| Compound | Space group | Case | Functional | Remark | Ionization energy [eV] |
|---|---|---|---|---|---|
| K6Br5Cl | C2/m | (001)-oriented surface | ML-r2SCAN+rVV10 | - | 6.26 |
| Zn3Ge2O7 | P-6 | (20-21)-oriented surface | ML-r2SCAN+rVV10 | - | 7.03 |
| W2I3O7F7 | Pnma | (100)-oriented surface | ML-r2SCAN+rVV10 | - | 7.81 |
| Co2TaAsO6 | R-3 | (21-31) surface | ML-r2SCAN+rVV10 | - | 5.56 |
| LiTlZrF6 | P-31c | (10-10)-oriented surface | ML-r2SCAN+rVV10 | - | 7.49 |
| Sr2BiInS5 | Cmc21 | (010)-oriented surface | ML-r2SCAN+rVV10 | - | 5.90 |
| K6MgCl8 | P2/c | (001)-oriented surface | ML-DFT (r2SCAN) | - | 6.41 |
| ErCl3 (erbium trichloride) | C2/m | (10-1)-oriented surface | ML-DFT (r2SCAN) | 4f levels left out | 8.35 |